Properties predicted by machine learning for real and hypothetical materials (not calculations):

## O9 Sr2 U5 (P4/mmm, no. 123)
ML-r²SCAN results
reflectivity at 550 nm: 19.1 %

## Ag8 In3 (C2/m, no. 12)
ML-r²SCAN results
smallest principal Drude plasma energy ħω_p: 7.13 eV

## I2 N2 Sr1 (C2/m, no. 12)
ML-r²SCAN shifted to the HSE06 gap results
photon energy hν at the 10 per micron onset of direct absorption: 6.06 eV

## Ti3Re10H20C3Cl10O4 (P-1, no. 2)
ML-r²SCAN+rVV10 shifted to the HSE06 gap results
zero-frequency electronic refractive index: 2.39

## Al0.125Ga0.875As0.5625P0.4375/Ge heterostructure, strained to Si0.375Ge0.625 (001)
ML-HSE06+SOC results
predicted band gap Eg of the first layer: 1.80 eV

## As1 Ge1 Hg1 Mg1 P3 (P21212, no. 18), T = 300 K
ML-r²SCAN results
lattice heat conductivity: 2.07 W m⁻¹ K⁻¹

## RbClO3 (rubidium chlorate) (R3c, no. 161)
ML-GW (G₀W₀@r²SCAN) results
predicted lowest direct bandgap including spin-orbit interaction: 8.72 eV

## Bi2 Fe1 H8 (C2/m, no. 12)
ML-r²SCAN+U results
spacing of the two lowest conduction bands in the spin channel of the CBM: 0.39 eV

## Al2 Ba3 Ge4 O14 (P321, no. 150), T = 300 K
ML-r²SCAN results
heat-carrier mean free path (median): 57 nm

## K1 La1 O2 (R-3m, no. 166), T = 300 K
ML-r²SCAN results
median τph (heat carriers): 5.4 ps

## Cu1 Er1 Nb1 Te1 (Pmn21, no. 31)
ML-r²SCAN results
reflectivity at 633 nm: 46.5 %

## BaPd2Si2 (I4/mmm)
ML-r²SCAN results
lowest plasmon frequency: 11.9 eV